These calculated values have been blurred a little, so none is exact.

For HfS2 on WTeS, approximate r2SCAN+rVV10 with HSE06 band edges gives the barrier height for electrons going from WTeS to HfS2 as about -0.5 eV.
Modelling 1L-MoSeTe/1L-Bi2Se3 (remark: unreliable, as it has next to no gap) with approximate r2SCAN+rVV10 with HSE06 band edges, one finds that the barrier height for electrons going from Bi2Se3 to MoSeTe is 1.57 eV.
As for Mo0.5W0.5Se2 on PtSe2, the barrier height for electrons going from PtSe2 to Mo0.5W0.5Se2 with approximate r2SCAN+rVV10 with HSE06 band edges comes out at about 0.39 eV.
The value we adopt for the approximate r2SCAN+rVV10 with HSE06 band edges barrier height for electrons going from PtSTe to GeS of GeS on PtSTe is about 0.7 eV.
For the barrier height for electrons going from WSi2N4 to BiTeBr for 1L-BiTeBr/1L-WSi2N4, the approximate r2SCAN+rVV10 with HSE06 band edges value is -2.55 eV.
In this work, the barrier height for electrons going from BiTeI to HfS2 for HfS2 on BiTeI at the approximate r2SCAN+rVV10 with HSE06 band edges level is 0.2 eV.
Within approximate r2SCAN+rVV10 with HSE06 band edges, the barrier height for electrons going from SiH to GeH for 1L-GeH/1L-SiH comes to -0.73 eV.
If you need the barrier height for electrons going from GeI2 to GaSe for 1L-GaSe/1L-GeI2, approximate r2SCAN+rVV10 with HSE06 band edges gives about 0.4 eV.
For 1L-BN/1L-MoTe2, the barrier height for electrons going from MoTe2 to BN expected from approximate r2SCAN+rVV10 with HSE06 band edges is about 2.25 eV.
For 1L-MoO3/1L-WSi2N4 (remark: unreliable, as it has next to no gap), the barrier height for electrons going from WSi2N4 to MoO3 expected from approximate r2SCAN+rVV10 with HSE06 band edges is about -1.75 eV.
Note that the approximate r2SCAN+rVV10 with HSE06 band edges barrier height for electrons going from In2Se3-tet to MoTe2 for MoTe2 on In2Se3-tet is -0.1 eV.
Result for 1L-PtSSe/1L-WSi2N4, approximate r2SCAN+rVV10 with HSE06 band edges level, barrier height for electrons going from WSi2N4 to PtSSe: about -0.6 eV.
For reference, the approximate r2SCAN+rVV10 with HSE06 band edges barrier height for electrons going from MoS2 to MoSeS for 1L-MoSeS/1L-MoS2 is about -0.02 eV.
Using approximate r2SCAN+rVV10 with HSE06 band edges, we find that the barrier height for electrons going from ZrSe2 to PtTeSe for 1L-PtTeSe/1L-ZrSe2 is 0.3 eV.
With the approximate r2SCAN+rVV10 with HSE06 band edges functional, the barrier height for electrons going from CdI2 to SnS for 1L-SnS/1L-CdI2 works out to about 0.41 eV.
The approximate r2SCAN+rVV10 with HSE06 band edges number for the barrier height for electrons going from BiTeI to MoSi2N4 of 1L-MoSi2N4/1L-BiTeI is 1.22 eV.
The predicted barrier height for electrons going from GeS to MoSi2N4 for 1L-MoSi2N4/1L-GeS, using approximate r2SCAN+rVV10 with HSE06 band edges, is about -0.4 eV.
For the barrier height for electrons going from BiTeI to SnS for 1L-SnS/1L-BiTeI (remark: unreliable, as it has next to no gap), the approximate r2SCAN+rVV10 with HSE06 band edges value is about 1.93 eV.
